| Crystal | Symmetry | System | Functional | Remark | Result |
|---|---|---|---|---|---|
| amorphous Ni72Al17Zr11 oxide | - | - | ML-r²SCAN+rVV10 | a learned potential made the glass | gravimetric density 5.15 g/cm3 |
| CrCo2GaC | P4/mmm, No. 123 | - | ML-r²SCAN | without LO-TO splitting | highest optical phonon frequency at Γ 700 cm⁻¹ |
| Ba2CaAl2P4 | C2/m, No. 12 | P-site vacancy | ML-DD-RSH-CAM | further charges may be stable | (0/+1) donor level above the valence band 1.05 eV |
| amorphous hafnium aluminum lanthanum oxide (Al/(Hf+Al+La) = 0.28, La/(Hf+Al+La) = 0.25) | - | - | ML-r²SCAN+rVV10 | a learned potential made the glass | gravimetric density 7.12 g/cm3 |
| La2IrGa8 | Im-3m, No. 229 | - | ML-r²SCAN | - | formation enthalpy -0.57 eV atom⁻¹ |
| amorphous B58Ta28Si14 | - | - | ML-r²SCAN | a learned potential made the glass | gravimetric density 9.58 g/cm3 |
| Rb2Ti2O5 | C2/m | - | ML-r²SCAN | - | formation enthalpy -2.89 eV atom⁻¹ |
| Ir(001) on top of α-silicon nitride-type Si3N4(0001) | - | - | ML-r²SCAN+rVV10 | this method failed a lab check | work of interfacial separation per unit area 2.79 J/m^2 |
| CaYIn2Cl7 | P1, No. 1 | - | ML-r²SCAN+rVV10 | - | modulus of elasticity in shear 6.8 GPa |
| monolayer WSi2N4 on Td-WTe2 | - | - | ML-r²SCAN+rVV10 with HSE06 band edges | this method failed a lab check | electron Schottky barrier 1.58 eV |
| Zn2Sn3O8 | C2/m, No. 12 | - | ML-r²SCANh | without LO-TO splitting | highest optical phonon frequency at Γ 675 cm⁻¹ |
| Ac4VTe7 | R32, No. 155 | at T = 300 K | ML-r²SCAN+rVV10 | - | κ_lat without phonon-isotope scattering 0.81 W/m·K |
| hexagonal Ti(0001)/trigonal SiO2(10-10) | - | - | ML-r²SCAN+rVV10 with HSE06 band edges | this method failed a lab check | electron Schottky barrier 2.48 eV |
| Nb3Re3Po2I14 | Cc, No. 9 | - | ML-r²SCAN+rVV10 | - | hole effective mass mh* 6.4 m_0 |
| Zr3NiS | Cmcm | - | ML-r²SCAN | - | formation enthalpy -0.98 eV atom⁻¹ |
| ML MoSSe (S side down) supported on NiTe2 | - | - | ML-r²SCAN+rVV10 with HSE06 band edges | this method failed a lab check | electron Schottky barrier 0.40 eV |